Predictions of a model fitted to DFT for known or invented materials:

Compound  Symmetry  Theory  Elastic constant (C66) [GPa]
Zr3Se2S2  C2/m  ML-r2SCAN  43.6